ML estimates for materials that may not exist:

Calculations on WPb₃Zn₃K₂O₉ [P1̄, triclinic] with ML-HSE yield a predicted Eg^SOC of 1.96 eV.
Calculations on the Mg-Rh-Ru compound Mg₅Rh₂Ru₂ [Cmce, orthorhombic] with ML-r²SCAN yield a predicted Eg^SOC of 0.00 eV.
With ML-GGA-PBEsol, we obtain for the iridium zinc boride IrZnB₃ [Pmn2₁, orthorhombic] a predicted Eg^SOC of 0.01 eV.
With ML-r²SCAN, we obtain for the Ni-Pt-Au compound Ni₂Pt₉Au [P4/mmm, tetragonal] a predicted Eg^SOC of 0.00 eV.
With ML-HSE, we obtain for the strontium calcium scandium oxide SrCaSc₂O₅ [C2/m, monoclinic] a predicted Eg^SOC of 4.61 eV.
With ML-r²SCAN, we obtain for RhInCa₄SrO₁₀ [P3̄1c, trigonal] a predicted Eg^SOC of 0.01 eV.
With ML-r²SCAN, we obtain for the Mn-Co-Al compound MnCoAl₁₄ [P4/mmm, tetragonal] a predicted Eg^SOC of 0.00 eV.
Calculations on the La-Zn-Ir compound La₅ZnIr₂ [Pbam, orthorhombic] with ML-r²SCAN yield a predicted Eg^SOC of 0.00 eV.
Calculations on LuRbSb₂O₇ [Ima2, orthorhombic] with ML-r2SCANh yield a predicted Eg^SOC of 3.51 eV.
With ML-r²SCAN, we obtain for the Pd-Al-Pt compound Pd₈AlPt₂ [C2/m, monoclinic] a predicted Eg^SOC of 0.00 eV.
With ML-r2SCAN+U, we obtain for WScSrBaO₅N [Imm2, orthorhombic] a predicted Eg^SOC of 2.38 eV.
With ML-HSE, we obtain for Co₁₀Ge₃O₁₆ [R3̄m, rhombohedral] a predicted Eg^SOC of 3.26 eV.